Rough figures, taken from calculations and perturbed at random

Within approximate r2SCAN, interstitially diffusing Ni in charge state +1 in zinc-blende InP (unpaired electrons: 1) is found to have an activation energy for migration (in all three dimensions) of 0.59 eV.